| Formula | Symmetry | Case | Theory | Remark | Result |
|---|---|---|---|---|---|
| ScPdAg3Ge | Pmn21 | - | ML-r²SCAN | - | predicted band gap 0.00 eV |
| C12H12N2O2 | P2_1/c | - | ML-r²SCAN | - | optical dielectric constant calculated with r2SCAN 3.02 |
| amorphous 69.6SiO2·24.2La2O3·6.2CaO | - | - | ML-r2SCAN+rVV10 | a learned potential made the glass | E 74 GPa |
| Fe4BiAs3 | P-43m | - | ML-r2SCAN+rVV10 | - | average linear thermal expansion coefficient at 300 K 10.4 ppm/K |
| (1-10)-oriented RbPdHBr6 surface | P-1 | - | ML-r2SCAN+rVV10 | - | surface energy 0.19 J m-2 |
| MnMo/a-Al2O3 gate stack, with 7 interfacial O atoms per nm² | - | - | ML-r²SCAN | a learned potential made the glass; this method failed a lab check | effective work function (EWF) 5.09 eV |
| Pt(001)/ε-TaN-type TaN(11−20) | - | - | ML-r2SCAN+rVV10 | this method failed a lab check | work of interfacial separation per unit area 2.90 J m-2 |
| a-Si0.6La0.4O1.8 on top of 1L MoSe2 | - | - | ML-r2SCAN with hybrid band edges | a learned potential made the glass; this method failed a lab check | conduction band discontinuity (Si0.6La0.4O1.8 relative to MoSe2) 2.77 eV |
| CaB4O7 (calcium tetraborate) | Pmn2_1 | Pt atom occupying an O lattice site, under the most favorable growth conditions for the defect | ML-r2SCAN with HSE06 band edges | further charges may be stable | E_form (EF at midgap) 4.69 eV |
| SrIn2Ge3O10 | P2_1/m | - | ML-r²SCAN | - | static εr 9.9 |
| LaPd5 on top of AlAs(001) | - | - | ML-r²SCAN | - | γ_int -0.10 J m-2 |
| Rh(001)/CdF2(110) | - | - | ML-r2SCAN+rVV10 with HSE06 band edges | - | Schottky barrier to the conduction band 0.87 eV |
| amorphous Ni55Al45 oxynitride with 43% N | - | - | ML-r2SCAN+rVV10 | a learned potential made the glass | density (d) 4.30 g/cm^3 |
| Ca2GeSe4 | Ama2 | 300 K | ML-r2SCAN+rVV10 | - | κL (isotopically pure) 0.77 W/(m·K) |
| Zr2Pd on top of GaN(0001) | - | - | ML-r2SCAN with HSE06 band edges | this method failed a lab check | Schottky barrier to the conduction band 0.92 eV |
| Al6IrS12 | R-3 | - | ML-r²SCAN | - | ΔHf -0.92 eV atom⁻¹ |
| ordered Ti2Mn2Al0.5Ga2.5 | P-4m2 | - | ML-r²SCAN | - | elastic shear modulus 65 GPa |
| ScAu on top of β-Ga2O3(001) | - | - | ML-r2SCAN with HSE06 band edges | this method failed a lab check | Schottky barrier to the conduction band -0.12 eV |
| In0.125Al0.125Ga0.75Sb/GaSb on InAs(001) | - | - | ML-HSE06 with spin–orbit coupling | this method failed a lab check | conduction band discontinuity ΔEc (positive if higher in GaSb) -0.03 eV |
| BaBr2(001) [Pnma] contacted by NbSe2(0001) [P6_3/mmc] | - | - | ML-r2SCAN+rVV10 with HSE06 band edges | this method failed a lab check | Schottky barrier to the conduction band 4.21 eV |
| ZnSe/Al0.375Ga0.625As0.75P0.25 heterojunction, pseudomorphic on Ge(110) | - | - | ML-HSE06 with spin–orbit coupling | this method failed a lab check | conduction band discontinuity ΔEc (positive if higher in Al0.375Ga0.625As0.75P0.25) 0.33 eV |
| HgIn4As4Se | R3m | Er on Hg's site | ML-r2SCAN+rVV10 with HSE06 band edges | further charges may be stable; 4f levels left out | ε(0/1+) − Ev 0.29 eV |
| CsTbSiS4 | P212121 | Cs vacancy | ML-DD-RSH-CAM | further charges may be stable; 4f levels left out | ε(1-/0) − Ev 0.93 eV |
| Ca2SiO4 (dicalcium silicate) | Fddd | - | ML-r²SCAN | - | static εr 8.5 |